Surrogate-model predictions.

ML-r²SCAN predicts that Ba4 Bi1 Rh1 (C2/c, monoclinic) has a mean interband ε″ (800–2500 nm) of 14.9.

ML-r²SCAN predicts that Cu2 Ru1 Se5 Te1 (P1, triclinic) has a predicted min. direct gap of 0.48 eV.

ML-r2SCAN+rVV10 gives Al3 As5 Cd1 Pb1 (P1, triclinic) a Debye temperature θD of 286 K.

ML-DD-r2SCANH with spin-orbit coupling gives La2 O5 Pt2 (P42/m, tetragonal) a DD-r2SCANH minimum direct gap minus fundamental gap of 0.043 eV.

ML-r2SCAN+U gives LuGa2(PO4)3 (C2) a vt of 3.09 km s⁻¹.

ML-r2SCAN+rVV10 gives amorphous In49Al35Zn16 oxide (remark: a learned potential made the glass) an average bond length d_avg of 2.021 Å.

ML-r2SCAN+U predicts that Ca1 F6 Fe1 Li1 (P212121, orthorhombic) has a phonon contribution to the Helmholtz free energy (T = 100 K) of 51.2 meV/atom.

ML-HSE06 gives Cl2 Pb1 Se1 (Pna21, orthorhombic) a predicted min. direct gap of 3.19 eV.

ML-r²SCAN predicts that Nb6C3OSr2 (C2/m) has a reflectance at the dip of 40.1 %.

ML-r2SCAN+U predicts that K2Pd2V2OS7 (P21) has a me* along c of 2.9 m0.

ML-r²SCAN gives Ga3 N4 Y1 (I-42m, tetragonal) a maximum longitudinal piezoelectric modulus e of 0.96 C/m².

ML-r²SCAN predicts that Ba2 O6 Os1 Sn1 (Cmmm, orthorhombic) has a density of states effective mass of holes of 4.1 m0.